# A fitted model's guesses for possibly hypothetical materials (not first-principles results)

Calculations on Sc2Mg2Zn (I4/mmm, #139) with ML-r²SCAN yield a shear modulus of 34 GPa. With ML-r²SCAN, we obtain for Ba2ZnZrPd4 (P4/mmm, #123) a shear modulus of 19 GPa.